Surrogate-model predictions

ML-HSE06 gives aluminum at a hafnium site next to a B_Hf substitution in m-HfO2 a binding energy (positive if they attract) (between neutral defects) of 1.5 eV.
estimated HSE06 gives Ge at a site normally held by Ga adjacent to Y occupying one Ga site in wurtzite GaN a binding energy (positive if they attract) (Ge_Ga(+1) + Y_Ga(0) → Ge_Ga–Y_Ga(+1)) of 0.06 eV.
ML-r2SCAN gives Br on interstitial sites in charge state -1 in GaP [F-43m] (zinc-blende) an energy barrier for diffusion (excluding formation) of 0.98 eV.
ML-estimated HSE06 predicts that one P atom in place of a host O atom and substitutional Nb on the Zr site side by side in monoclinic ZrO2 [P21/c] (remark: shallow levels aren't counted) has a E_C − ε(+4/0) of 2.93 eV.
ML-predicted HSE06 gives one Ti atom in place of a host Si atom directly beside one Sn atom in place of a host C atom in 4H-SiC (remark: shallow levels aren't counted) a distance of the +1/0 level below the conduction band of 2.27 eV.
ML-estimated HSE06 predicts that magnesium on the cerium site paired with substitutional scandium on the cerium sublattice in ceria (CeO2) [Fm-3m] (remark: shallow levels aren't counted) has a +1/0 level relative to the VBM of 0.89 eV.
surrogate HSE06 gives the first-neighbour pair formed by the As_In substitutional defect and the C_i defect in bixbyite In2O3 [Ia-3] a Fermi-level-dependent binding energy at mid-gap of -0.48 eV.
surrogate HSE06 predicts that a Cl_i interstitial paired with a H interstitial in litharge-type SnO has a pair binding energy at total charge 0 of 0.79 eV.
ML-predicted HSE06 gives one Ag atom in place of a host Si atom paired with Ge occupying one Si site at nearest-neighbour distance in diamond cubic Si [Fd-3m] (remark: shallow levels aren't counted) a transition level for +1/0 relative to the VBM of 0.19 eV.
surrogate HSE06 predicts that S on Se's site next to interstitial F in zinc-blende ZnSe has a binding energy at E_F = the valence band's top of 0.32 eV.
estimated r2SCAN predicts that Se migration by the interstitial mechanism in Y3Al5O12 [Ia-3d] (garnet, charge 0) has a migration barrier of 0.8 eV.
ML-predicted HSE06 gives palladium on the germanium site paired with a platinum atom occupying a germanium site in germanium a pair binding energy (Pd_Ge(-1) + Pt_Ge(-1) → Pd_Ge–Pt_Ge(-2)) of 0.8 eV.
ML-estimated r2SCAN gives interstitial arsenic diffusion in ZrSiO4 [I41/amd] (zircon-type, charge +3) a migration barrier of 1.29 eV.
ML-r2SCAN predicts that mobile interstitial F in charge state +1 in MoS2 [P63/mmc] (bulk 2H) has a hopping barrier for long-range diffusion of 1.41 eV.
ML-estimated HSE06 predicts that interstitial Cr with charge 0 in Hf0.5Zr0.5O2 in hafnia's polar orthorhombic form, with Hf and Zr in alternate (001) planes has a migration enthalpy of 1.71 eV.
ML-estimated HSE06 gives a nearest-neighbor pair of a H atom at an interstitial site and Ti substituting for In in zinc-blende InP [F-43m] (remark: shallow levels aren't counted) a E(+2/+1) − E_VBM of 0.57 eV.
ML-estimated HSE06 predicts that Be replacing an Al atom beside As replacing a N atom in wurtzite AlN [P63mc] (remark: shallow levels aren't counted) has a 0/-1 level relative to the VBM of 2.29 eV.
surrogate HSE06 predicts that C replacing a Si atom paired with an extra, interstitial Fe atom in alpha-quartz SiO2 has a binding energy (positive if they attract) (between neutral defects) of 0.87 eV.
ML-predicted HSE06 predicts that Mo on Zn's site next to Zr on Zn's site in zinc-blende ZnS (remark: shallow levels aren't counted) has a +3/+2 ionization level above the VBM of 0.97 eV.
ML-HSE06 gives a Be interstitial beside Sc at a C site in C [Fd-3m] a binding energy for Sc_C(+1) + Be_i(+1) → Sc_C–Be_i(+2) of 1.31 eV.
surrogate r2SCAN predicts that diffusing As interstitials, q = +3 in SrTiO3 [I4/mcm] (tetragonal) has a migration barrier of 1.04 eV.
ML-HSE06 predicts that the Ti-on-Hf substitution and Lu at a site normally held by Si side by side in zircon-type HfSiO4 has a binding energy for Lu_Si(+2) + Ti_Hf(0) → Lu_Si–Ti_Hf(+2) of 0.69 eV.
estimated r2SCAN predicts that vacancy-mediated Br diffusion in ZnTe [F-43m] (zinc-blende, on Te's site, paired with a vacancy of Te, charge +1) has a rate-limiting migration barrier of 1.9 eV.
surrogate HSE06 predicts that one Sr atom in place of a host La atom and one Sn atom in place of a host La atom side by side in rhombohedral LaAlO3 [R-3c] has a Fermi-level-dependent binding energy at the valence band's top of 0.24 eV.
ML-predicted HSE06 gives a single Cu interstitial as a nearest neighbour of Re substituting for Al in α-Al2O3 [R-3c] a fixed-charge binding energy for Re_Al(+3) + Cu_i(+2) → Re_Al–Cu_i(+5) of -1.83 eV.
ML-predicted r2SCAN predicts that Zr_N with a neighbouring V_N in TiN [Fm-3m] (rock-salt) has a long-range migration barrier of 3.87 eV.
ML-HSE06 predicts that diffusing Se interstitials in charge state +2 in InGaAs2 (ordered zinc-blende) has a migration barrier of 0.98 eV.
ML-predicted HSE06 gives the first-neighbour pair formed by the Al_Ga substitutional defect and an extra Mn atom between lattice sites in InGaZnO4 [P2/m] (an ordered alloy) a binding energy for all-neutral constituents of 0.04 eV.
ML-predicted HSE06 predicts that Sn substituting for Si and an empty Si lattice site side by side in sinoite (Si2N2O) has a binding energy with pair and constituents neutral of 1.25 eV.
ML-predicted HSE06 gives the first-neighbour pair formed by Ni at an interstitial site and Cu occupying one Zn site in wurtzite ZnO (remark: shallow levels aren't counted) a transition level above valence band (+2/+1) of 0.82 eV.
ML-HSE06 predicts that a complex of Pt on the Ge sublattice and the O_i defect at nearest-neighbour separation in SiGe, ordered as zinc blende (the real alloy is random) has a binding energy (positive if they attract) (Pt_Ge(-2) + O_i(0) → Pt_Ge–O_i(-2)) of 0.48 eV.
ML-predicted HSE06 predicts that a nearest-neighbor pair of a N atom occupying an O site and C at a Ge site in α-quartz GeO2 has an energy released by the reaction C_Ge(0) + N_O(+1) → C_Ge–N_O(+1) of 1.44 eV.